# A fitted model's guesses

With ML-r2SCAN, we obtain for the Bi–Ru antisite pair in Bi4Ru2O11 [No. 2] (charge: 0) an energy required to interchange two atoms on nearby lattice sites of 2.16 eV.
Calculations on RuIrGa2 [No. 25] with ML-r2SCAN yield a K0 of 236 GPa.
With ML-r2SCAN, we obtain for a Cu12Sb3GeS16(100) slab [No. 38] a surface energy σ of 0.35 J/m².
Calculations on LiI(110) [Fm-3m] on Cu2GeTe3(010) [Imm2] with ML-r²SCAN+rVV10 (remark: this method failed a lab check) yield a work of separation (WoS) of 0.36 J/m².
Calculations on KIn2WF8 [P3m1] with ML-r²SCAN+U and HSE06 yield an electronic dielectric constant of 2.93.
Calculations on the (001) surface of TiPO4 [I41/a] (from the bulk band edges) with ML-HSE06 yield an IP of 6.60 eV.
With ML-r²SCAN+rVV10, we obtain for the interface between Cu(001) and M′-fergusonite-structured YTaO4(−111) (remark: this method failed a lab check) an interfacial cleavage energy of 0.90 J/m².
With ML-r2SCAN, we obtain for ReGa on amorphous ZrO2 (remark: a learned potential made the glass) a work of adhesion Wad for rigid separation of 0.92 J/m².
Calculations on CaPbCdO2Cl2 [No. 8] with ML-r2SCAN yield a ΔHf of -1.94 eV per atom.
With ML-DD-RSH-CAM, we obtain for interstitial Be in ZnBeTe2 [Pna21] (remark: further charges may be stable) a (+/0) level relative to the valence band maximum of 1.76 eV.
With ML-r²SCAN+rVV10, we obtain for an Au3Bi4(10-1) slab [No. 12] an E_vac − EF of 4.23 eV.
With ML-r2SCAN, we obtain for Ba7Sn(LaO3)6 [No. 148] a total (electronic + ionic) dielectric constant of 24.8.